Estimates for ideal, clean interfaces

| formula | theory | remark | work of separation [J/m²] |
|---|---|---|---|
| Ho2O3 (100) (Ia-3)/Cs2ZrCl6 (100) (Fm-3m) stack | ML-r2SCAN+rVV10 | - | 0.61 |
| NbPd3 (001) (I4/mmm)/SrGa4 (101) (I4/mmm) stack | ML-r2SCAN+rVV10 | - | 3.16 |
| La (111)/WSi2 (001) | ML-r2SCAN+rVV10 | this method has passed no lab check, and failed one on pairs that react | 3.44 |
| P-3m1 Ni2In3(0001) on R-3m RbLaS2(0001) | ML-r2SCAN+rVV10 | this method failed a lab check: work of separation | 0.32 |
| Mg2Ge (110) (Fm-3m)/BiAlO3 (11-20) (R3c) stack | ML-r2SCAN+rVV10 | - | 1.99 |
| CoAl2O4 (100) (Fd-3m)/LaOF (001) (P4/nmm) stack | ML-r2SCAN+rVV10 | - | 2.78 |
| Im-3m K(110) on C2/m NbSb2(20-1) | ML-r2SCAN+rVV10 | - | 1.07 |
| CuZn(110) on PbF2(110) (fluorite structure) | ML-r2SCAN+rVV10 | this method failed a lab check: a work of adhesion's change between two substrates | 0.46 |
| Im-3m W(100) on R-3m RbNdS2(10-11) | ML-r2SCAN+rVV10 | this method failed a lab check: work of separation | 1.11 |
| Ce (001)/C49-type TiSi2 (010) | ML-r2SCAN+rVV10 | this method has passed no lab check, and failed one on pairs that react | 2.74 |
| R-3m RbTmO2(0001) on Pnma SrCO3(001) | ML-r2SCAN+rVV10 | - | 0.52 |
| CaIn2P2 (0001) (P6_3/mmc)/Sr3GeO (100) (Pnma) stack | ML-r2SCAN+rVV10 | - | 1.32 |
| P-6m2 MoP(10-11) on R-3c NdAlO3(10-14) | ML-r2SCAN+rVV10 | this method failed a lab check: work of separation | 1.54 |
| Fm-3m NiSi2(111) on P-3m1 TiTe2(0001) | ML-r2SCAN+rVV10 | - | 0.76 |
| CoSi2 (111) (Fm-3m)/BP (110) (F-43m) stack | ML-r2SCAN+rVV10 | this method failed a lab check: work of separation | 2.22 |
| GaN (11-20) (P6_3mc)/HfO2 (011) (Pbca) stack | ML-r2SCAN+rVV10 | - | 1.53 |